Predictions of a model fitted to DFT for real and hypothetical materials (not first-principles results)

compound  space group  method  plasma frequency [eV]
tetragonal In3Se  I4/mmm  ML-r2SCAN+rVV10  5.11